Estimates, from a fitted model

Columns: ML-estimated band gap [eV]; ML-estimated Debye temperature [kelvin]; ML-estimated static dielectric constant; ML-estimated formation enthalpy [eV/atom]; ML-estimated thermal conductivity [W/(cm K)]
Zn0.31Cd0.69Ga2Se4 | 2.40, 235, 9.9, -0.76, 0.0214
Hg1 K3 O7 P2 | 4.08, 275, 7.8, -2.27, 0.0110
TiS1.96Se0.04 (P-3m1) | 0.68, 325, 102, -1.43, 0.0492
POsSe0.02S0.98 | 1.39, 495, 20.0, -0.58, 0.194
In1.9Al0.1Te3 (indium aluminum telluride) | 1.08, 157, 15.2, -0.46, 0.0074
Bi2 Hg1 I4 Te2 | 1.13, 114, 23.8, -0.33, 0.00387
I5 Na2 Sb1 | 1.88, 128, 15.6, -0.85, 0.00379
Na5Li6(BO2)11 | 6.22, 532, 7.3, -2.59, 0.0230
Cd0.34Fe0.66S | 0.99, 253, 12.9, -0.60, 0.0279
Ga1.1Fe0.9O3 (gallium iron oxide) | 2.34, 580, 15.7, -1.98, 0.091
Cd0.2As0.9Sc0.8Te0.1 | 0.65, 295, 20.7, -1.15, 0.0261
In0.123Ga0.492Cu0.65Ge0.375S2 | 2.24, 311, 9.7, -0.64, 0.0176
La2.95Pr0.05NbO7 (lanthanum praseodymium niobium oxide) | 3.81, 410, 29.1, -3.59, 0.0099
In0.2Ga0.8As0.1P0.9 | 2.13, 391, 11.7, -0.48, 0.113
Al4Cu2Te7 | 2.07, 224, 9.5, -0.52, 0.0432
Sr2Ti0.97Mn0.03O4 (I4/mmm) | 2.97, 509, 44.8, -3.38, 0.0291